Surrogate-model predictions

## zinc-blende AlAs, first-neighbour pair formed by the Li_Al substitutional defect and the V_Al defect
ML-HSE06 results
remark: shallow levels aren't counted
ε(-3/-4) − E_V: 1.74 eV

## wurtzite ZnO, N at an O site next to an extra, interstitial C atom
ML-estimated HSE06 results
remark: shallow levels aren't counted
ε(+1/0) referenced to the valence band edge: 2.37 eV

## hexagonal La2O3, Ca on La's site next to Re on La's site
ML-predicted HSE06 results
binding energy (positive if they attract) (Ca_La(-1) + Re_La(+1) → Ca_La–Re_La(0)): 0.27 eV

## wurtzite GaN (P63mc), substitutional Y on the Ga site directly beside a single F interstitial
estimated HSE06 results
remark: shallow levels aren't counted
+1/0 level, VBM-referenced: 0.62 eV

## SiO2 (P3221), Cd in interstitial configuration with charge 0, α-quartz
ML-estimated HSE06 results
activation energy for migration: 0.13 eV

## GeO2 (P3121), +3 state of Mn atom at an interstitial site, α-quartz
estimated r2SCAN results
migration barrier: 0.43 eV

## cubic BAs, extra, interstitial F atom beside Zn replacing a B atom
estimated HSE06 results
binding energy (positive if they attract) (Zn_B(-1) + F_i(-1) → Zn_B–F_i(-2)): -0.25 eV

## zinc-blende ZnS (F-43m), Be_Zn-Si_S complex
surrogate HSE06 results
binding energy of the neutral pair: 0.41 eV

## C (Fd-3m), beryllium atom occupying a carbon site next to substitutional gallium on the carbon sublattice
ML-HSE06 results
remark: shallow levels aren't counted
ε(-1/-2) above the valence band maximum: 4.91 eV

## ZB InP, W at an In site beside a Li_In substitution
estimated HSE06 results
remark: shallow levels aren't counted
E(0/-1) − E_VBM: 1.21 eV

## wurtzite AlN (P63mc), complex of the aluminum vacancy and a vacancy on the aluminum site
ML-HSE06 results
charge-conserving binding energy for v_Al(-3) + v_Al(-2) → v_Al–v_Al(-5): -1.85 eV

## α-Al2O3, B_Al-La_Al pair
ML-HSE06 results
binding energy (positive if they attract) (between neutral defects): 0.63 eV